Surrogate-model predictions

- Pb(100)/ScPd3(100) interface: ML-predicted r2SCAN+rVV10 work of separation 2.35 J/m²
- LiPb(11-20)/TaC(100) interface: ML-predicted r2SCAN+rVV10 work of separation 1.18 J/m²
- Cu6Sn5(001)/YRh2(110) interface: ML-predicted r2SCAN+rVV10 work of separation 3.07 J/m²
- MoSi2(110)/KYS2(0001) interface: ML-predicted r2SCAN+rVV10 (remark: this method failed a lab check: work of separation) work of separation 0.33 J/m²
- ZrH2(112)/LiCoO2(0001) interface: ML-predicted r2SCAN+rVV10 (remark: this method failed a lab check: work of separation) work of separation 2.28 J/m²
- P2/c ZnWO4(010) on Pmn21 AgCd2GaS4(100): ML-predicted r2SCAN+rVV10 work of separation 0.62 J/m²
- Cd(0001)/MgMoN2(0001) interface: ML-predicted r2SCAN+rVV10 (remark: this method failed a lab check: work of separation) work of separation 1.45 J/m²
- Y2C3(100)/KAuO2(010) interface: ML-predicted r2SCAN+rVV10 (remark: this method failed a lab check: work of separation) work of separation 1.3 J/m²
- tetragonal BaTiO3(100)/Na3OCl(100) interface: ML-predicted r2SCAN+rVV10 work of separation 2 J/m²
- Li(110) on MoO3(100) (molybdite structure): ML-predicted r2SCAN+rVV10 (remark: this method failed a lab check: a work of adhesion's change between two substrates) work of separation 4.1 J/m²
- R-3m PtCoO2(01-12) on P-3m1 Ta2C(01-11): ML-predicted r2SCAN+rVV10 work of separation 3.32 J/m²
- TiAl(110)/Pd3Sn(100) interface: ML-predicted r2SCAN+rVV10 work of separation 4.95 J/m²
- Ta2C(01-11)/ScSi(001) interface: ML-predicted r2SCAN+rVV10 work of separation 2.55 J/m²
- P63/mmc C(0001) on P63/mmc Hf(10-11): ML-predicted r2SCAN+rVV10 work of separation 1.26 J/m²
- Mo2C(010)/ZrS3(001) interface: ML-predicted r2SCAN+rVV10 (remark: this method failed a lab check: work of separation) work of separation 2.01 J/m²
- SrPd2(110)/LaRu2(100) interface: ML-predicted r2SCAN+rVV10 work of separation 2.64 J/m²